Surrogate-model predictions for materials that may not exist (not first-principles results):

Formula	Space group	System	Functional	Remark	Result
2L-NbGe₂Cl₂	-	-	ML-r²SCAN+rVV10	this method failed a lab check	work of separation 0.26 J/m²
ZrSiSe/1L-BiOCl contact	-	-	ML-r²SCAN+rVV10	-	unrelaxed work of separation 0.2 J/m²
(010)-oriented orthorhombic SrGa₄Te₇ surface	Pmn2₁, No. 31	-	ML-r²SCAN+rVV10	-	ionization energy 5.0 eV
triclinic Sr₂Cu(PO₄)₂	P1, No. 1	-	ML-r2SCAN	-	bulk modulus 69 GPa
orthorhombic Al₃GaCu₁₂Te₁₆	Pmma, No. 51	neutral Te vacancy, Te-rich limit	ML-r²SCAN+rVV10	-	formation energy 1.8 eV
rhombohedral Al	R3̄m, No. 166	dilute limit of Ni doping	ML-r²SCAN+rVV10	-	heat of solution from its element -0.7 eV
Ti₃C₂Cl₂/1L-MoSi₂N₄ contact	-	-	ML-r²SCAN+rVV10 with HSE06 band edges	this method failed a lab check	electron barrier 1.2 eV
tetragonal LiBeAl₃Sb₄	P4̄2m, No. 111	-	ML-r²SCAN+rVV10	-	bulk modulus 55 GPa
orthorhombic Li₂CuCl₃	Imm2, No. 44	-	ML-r²SCAN+rVV10	-	shear modulus 10 GPa
orthorhombic CuCo(CN)₄	Cmcm, No. 63	-	ML-HSE06	-	electronic permittivity 3.1
BeTe (110)–CoSi interface	-	-	ML-r²SCAN with HSE06 band edges	this method failed a lab check	electron barrier 1.7 eV
orthorhombic Sc₃AlGaCo₁₅Ru₃	Pbcm, No. 57	-	ML-r²SCAN, quasi-harmonic to first order	-	mean linear thermal expansion at 300 K by r2SCAN 11 10⁻⁶/K
monoclinic Ru₂Pd₃Sb₅	C2/m, No. 12	-	ML-r²SCAN, quasi-harmonic to first order	-	mean linear thermal expansion at 300 K by r2SCAN 10 10⁻⁶/K
a-La₀.₄₆Ta₀.₂₅Si₀.₁₈Al₀.₁₁Ox	-	-	ML-r2SCAN	a learned potential made the glass	formation energy -3.4 eV/atom
amorphous Si55Al33La12 oxide	-	-	ML-r²SCAN with HSE06's shift	a learned potential made the glass; this method failed a lab check	estimated Tauc gap 6.7 eV
a-Zr₀.₃₃Sn₀.₃Zn₀.₁₉W₀.₁₈Ox	-	-	ML-r²SCAN+rVV10	a learned potential made the glass	density 6.1 g/cm³